Neural-network predictions (not simulated directly):

Formula & Symmetry & Functional & Birefringence \\
\hline
Sr$_{2}$Sn$_{3}$S$_{8}$ & C2/m, monoclinic & ML-HSE06, of the electrons alone, at long wavelengths & 0.168 \\
ordered Mg$_{0.5}$Zn$_{0.5}$GeAs$_{2}$ & I$\bar{4}$, tetragonal & ML-HSE06 & 0.041 \\
In$_{2}$Hf$_{2}$O$_{5}$S$_{2}$ & I4/mmm, tetragonal & ML-HSE06 & 0.019 \\
TlLaSeS & R3m & ML-HSE06 & 0.034 \\
ScTlIn$_{16}$As$_{2}$Pb$_{8}$O$_{47}$ & Cm, monoclinic & ML-r2SCAN & 0.073 \\
Sr4AgS10 & P3 & ML-HSE06 & 0.081 \\
LaAgO$_{3}$ & Ama2, orthorhombic & ML-HSE06 & 0.507 \\
Zn8Ti7GeN16 & P1 & ML-r²SCAN, of the electrons alone, at long wavelengths & 0.084 \\